Machine-learning estimates, not calculations

## P42/mnm GeO2 (110)/Fm-3m Rb2Te (110) junction
ML-estimated r2SCAN+rVV10 results
work of separation: 0.7 J m⁻²

## W(110) on B-ended AlB2(0001) (aluminium diboride structure)
ML-estimated r2SCAN+rVV10 results
remark: this method has passed no lab check, and failed one on pairs that react
work of separation: 5.1 J m⁻²

## Pm-3m NiAl (110)/Pm-3n Mo3Si (110) junction
ML-estimated r2SCAN+rVV10 results
work of separation: 4.3 J m⁻²

## R-3m PtCoO2 (0001)/P4/nmm ZrSiS (001) junction
ML-estimated r2SCAN+rVV10 results
work of separation: 3.3 J m⁻²

## P21/c MoO2 (10-1)/I4/mcm Ta2Ni (110) junction
ML-estimated r2SCAN+rVV10 results
work of separation: 4.1 J m⁻²

## I4/mmm Ca4P2O (001)/Fm-3m NaF (100) junction
ML-estimated r2SCAN+rVV10 results
work of separation: 0.6 J m⁻²

## P63/mmc Lu (10-11)/Im-3m Ta (100) junction
ML-estimated r2SCAN+rVV10 results
work of separation: 3.7 J m⁻²

## Pm-3m K3OI (100)/P-42m AgIn5Se8 (001) junction
ML-estimated r2SCAN+rVV10 results
work of separation: 0.8 J m⁻²